Surrogate-model predictions for possibly hypothetical materials (not first-principles results):

ML-r²SCAN predicts that intermetallic UCo₂ (No. 191) has a resistivity at 300 K of 34.0 μΩ cm.
ML-r²SCAN predicts that Ti₂RhB₂ (titanium rhodium boride) (No. 81) has a resistivity at 300 K of 53 μΩ cm.
ML-PBEsol gives PaOs3 (R-3m) a resistivity at 300 K of 123 μΩ cm.
ML-r²SCAN predicts that Nb2CSb2 (R-3m) has a resistivity at 300 K of 32.1 μΩ cm.